Surrogate-model predictions

When the Si-Au pair (SiC–AuC) in diamond (C) is calculated with ML-predicted HSE06 (remark: shallow levels aren't counted), the acceptor ionization energy (0/1-) is 1.84 eV. We ran surrogate r2SCAN on the Ta–vacancy pair moving on the Si sublattice in C54 TiSi₂ [Fddd] and found that its migration barrier is 1.66 eV. We ran ML-HSE06 on Ge on In's site next to Si on Ga's site in InGaZnO4 [P2/m] (an ordered alloy) and found that its E_bind (EF = Ev + Eg/2, > 0 is attractive) is -0.28 eV. When Re hopping between interstitial positions in zircon-type HfSiO₄ [I4₁/amd] (singly positive) is calculated with ML-predicted r2SCAN, the migration barrier is 1.45 eV.